Surrogate-model predictions

compound  theory  work per unit area to separate the interface into two free surfaces [J/m²]
I4/m Nb₂₁S₈(100)/I4/mmm WSi₂(001) interface  ML-predicted r²SCAN+rVV10  4.02